These calculated values have been blurred a little, so none is exact.

Turning to the Σ11(113) boundary of rhodium with H solute in interstice 1, the approximate r2SCAN (VASP, on a learned potential's structure, grain ang: 15, mesh ang: 45, relaxed ang: 9) segregation energy per defect amounts to 0.05 eV.
The segregation energy (from the interior of In0.5Ga0.5P) for S replacing As or P at the interface of In0.5Ga0.5P grown on GaAs(001) (1.56·10¹⁴ at./cm²), according to approximate HSE06 hybrid DFT, is about 0.0 eV.
Density functional theory with approximate r2SCAN meta-GGA puts the migration barrier (in all three dimensions) for diffusion of the Al_B-V_B complex in cubic BAs (boron monoarsenide) (F-43m, zinc-blende, triply negative) (remark: The r2SCAN search in 216 sites also met a path whose top is at only about 3.4 eV) at 4.2 eV.
Our approximate HSE06 hybrid DFT estimate of the transition level below conduction band (-4/-5) for the complex formed by a substitutional Ta impurity at the Hf site and a substitutional Zr impurity at the Hf site in ferroelectric orthorhombic hafnium(IV) oxide (remark: some electrons of Ta_Hf–Zr_Hf(-4) may be the host's own; some electrons of Ta_Hf–Zr_Hf(-5) may be the host's own; Ta_Hf–Zr_Hf(-5) may not be converged) is -0.06 eV.
